Estimated by a model fitted to DFT

* monoclinic HfO2 (P21/c), Ni on Hf's site next to interstitial Fe: ML-predicted HSE06 complex binding energy (positive if bound) for Ni_Hf′′′ + Fe_i^{×} -> (Ni_Hf-Fe_i)′′′ 0.95 eV
* orthorhombic Si2N2O, interstitial Ti diffusion, q=+1: surrogate r2SCAN migration barrier 0.78 eV
* diamond cubic Si (Fd-3m), B on Si's site next to Cl on Si's site: estimated HSE06 (remark: shallow levels aren't counted) trap level E_t − E_v (0/1+) 0.9 eV
* 4H-SiC (P63mc), Be on C's site next to O on C's site: ML-HSE06 complex binding energy (positive if bound) for Fermi energy at the conduction band edge 0.85 eV
* cubic diamond (C), (C_i + Cr_C) complex: estimated HSE06 (remark: shallow levels aren't counted) trap level E_t − E_v (0/1+) 1.62 eV
* α-Al2O3 (R-3c), C on Al's site next to interstitial Li: ML-estimated HSE06 (remark: shallow levels aren't counted) trap level E_t − E_v (4-/3-) 7.04 eV
* hexagonal GaN, (V_N + W_Ga) complex: ML-predicted HSE06 complex binding energy (positive if bound) for W_Ga^{×} + V_N^{•} -> (W_Ga-V_N)^{•} 1.51 eV
* β-Ga2O3, (Na_i + Nb_Ga) complex: ML-estimated HSE06 complex binding energy (positive if bound) for Nb_Ga^{••} + Na_i^{•} -> (Nb_Ga-Na_i)^{•••} -0.66 eV
* quartz (SiO2) (P3_221), (F_i + Ag_Si) complex: ML-predicted HSE06 complex binding energy (positive if bound) for Fermi energy at mid-gap -0.01 eV
* zincblende GaAs, (Be_i + Ta_Ga) complex: ML-predicted HSE06 complex binding energy (positive if bound) for neutral pair from neutral constituents 0.58 eV
* monoclinic ZrO2 (P2_1/c), (Co_i + V_Zr) complex: ML-HSE06 (remark: shallow levels aren't counted) trap depth E_c − E_t (1-/1+) 3.62 eV
* c-BN, vanadium interstitial defect next to a Be atom occupying a B lattice site: surrogate HSE06 (remark: shallow levels aren't counted) trap level E_t − E_v (0/1+) 3.82 eV
* α-quartz GeO2 (P3_121), (V_O + Zr_Ge) complex: ML-predicted HSE06 complex binding energy (positive if bound) for Fermi level at the host's own trapped hole's level 0.68 eV